Predictions of a model fitted to DFT for materials that may not exist (not first-principles results)

ML WSSe (Se side down) in contact with PdTe₂ / ML-r2SCAN+rVV10 / ideal work of separation (unrelaxed): 0.29 J m⁻²